crystal; symmetry; system; theory; remark; result
interface of LaAlO3 with Ba0.5Pb0.5Hf0.25Ti0.75O3 (substrate: SrTiO3(001)); -; -; an ML model of a dielectric-dependent hybrid with spin–orbit coupling; this method failed a lab check; valence band offset (LaAlO3 relative to Ba0.5Pb0.5Hf0.25Ti0.75O3) -0.8 eV
Dy0.9Al0.1O1.09N0.27–Si interface; -; -; ML-r2SCAN with hybrid band edges; "a learned potential made the glass; this method failed a lab check; 4f levels left out"; conduction band offset (Dy0.9Al0.1O1.09N0.27 relative to Si) 1.3 eV
Ca2BaO3; No. 164; -; ML-r2SCAN meta-GGA; -; effective mass of a hole (m*_h) 1.5 m_0
CoAl(110) on LaAlO3(10−14) (rhombohedral perovskite structure); -; -; ML-r2SCAN+rVV10 with HSE06 band edges; -; n-SBH 1.5 eV
stack with a mixed oxide of zirconium (75%) and aluminum (25%) between amorphous SiO2 and amorphous HfO2; -; -; ML-r2SCAN meta-GGA; "a learned potential made the glass; this method failed a lab check; the HfO2 is largely crystalline"; threshold voltage shift ΔV_th -0.03 V
Au2Ba3; No. 127; -; ML-r2SCAN meta-GGA; -; predicted E_gap 0.0 eV
V2GaRb3O8; No. 164; -; ML-HSE06 hybrid DFT; -; predicted E_gap 5.0 eV
TiUO4; No. 141; -; ML-r2SCAN+U and HSE06; -; ε(0) 20
LiInSnF6; P42nm; -; ML-r2SCAN meta-GGA; -; effective mass of electrons 1.3 m_0
Na2CeUCl8; P2/m; (001) surface, from the bulk band edges; ML-r2SCAN+rVV10; -; valence band maximum below the vacuum level 4.7 eV
LaAsH; No. 63; -; ML-r2SCAN meta-GGA; -; rigidity modulus 37 GPa
interface of GaSb with In0.625Ga0.375As0.9375P0.0625 (substrate: InP(110)); -; -; ML-HSE06 with spin–orbit coupling; this method failed a lab check; conduction band offset (In0.625Ga0.375As0.9375P0.0625 relative to GaSb) -0.7 eV
CrHo2O6; No. 15; -; ML-HSE06 hybrid DFT; 4f levels left out; predicted E_gap 2.9 eV
P-6m2 WC(11-20) on Pn-3m Ag2O(100); -; -; ML-r2SCAN+rVV10 with HSE06 band edges; this method failed a lab check; n-SBH 0.0 eV
Tl6Rb4K2Ge3O12; No. 14; -; ML-r2SCAN+rVV10; -; effective mass of a hole (m*_h) 2.3 m_0
BiBr3 bilayer; -; -; ML-r2SCAN+rVV10; this method failed a lab check; energy per unit area required to separate the layers 0.18 J/m2
stack with a mixed oxide of gadolinium (75%) and promethium (25%) between amorphous SiO2 and amorphous HfO2; -; -; ML-r2SCAN meta-GGA; "a learned potential made the glass; this method failed a lab check; the HfO2 is largely crystalline"; threshold voltage shift ΔV_th -0.48 V
Hf2CrMg; P4/mmm; -; ML-r2SCAN meta-GGA; -; plasma frequency 3.3 eV
Fe3MnMo4; No. 115; (101) facet; ML-r2SCAN meta-GGA; -; surface energy γ 2.7 J/m2
UCs2Br4F2; No. 12; -; ML-r2SCAN+U; -; incompressibility 13 GPa
Nb6Ti6Hf9Ca4N20; No. 164; -; an ML model of the bands' velocities (r2SCAN, with PBEsol's spin-orbit correction); -; r2SCAN plasma frequency 2.8 eV
Nb2YLaSeO7; No. 159; Y antisite on the La site (Y_La); ML-r2SCAN with HSE06 band edges; further charges may be stable; (+1/0) CTL above the VBM 0.3 eV
Au2Ag3Ba8; No. 65; -; ML-r2SCAN meta-GGA; -; predicted E_gap 0.0 eV
I-4 Cu2ZnSnS4(100) on P63/m Si3N4(10-10); -; -; ML-r2SCAN+rVV10 with HSE06 band edges; -; valence band offset (Cu2ZnSnS4 relative to Si3N4) 1.5 eV
ZnMg4Se5; No. 11; calculated at 300 K; ML-r2SCAN+rVV10; -; κ_lat without phonon-isotope scattering 3 W/m·K
Immm LiC(101) on P-4m2 Ga2AsP(100) [zincblende (110)]; -; -; ML-r2SCAN+rVV10 with HSE06 band edges; -; valence band offset (LiC relative to Ga2AsP) -3.0 eV
CrW deposited on ZrO2; -; -; ML-r2SCAN meta-GGA; a learned potential made the glass; unrelaxed work of separation 3.2 J/m2
N14H32Br6P2Se; No. 2; -; ML-r2SCAN+rVV10; -; rigidity modulus 6 GPa
amorphous Ge12As51Se37; -; -; ML-r2SCAN with HSE06's shift; "a learned potential made the glass; this method failed a lab check"; predicted Tauc gap 1.2 eV
Hf3CN2; No. 71; (100) facet; ML-r2SCAN meta-GGA; -; WF 2.4 eV
V3Li2Sr3KF18; No. 163; -; ML-r2SCAN meta-GGA; -; effective mass of a hole (m*_h) 46 m_0
SnGaTi6; No. 38; -; ML-r2SCAN meta-GGA; -; incompressibility 116 GPa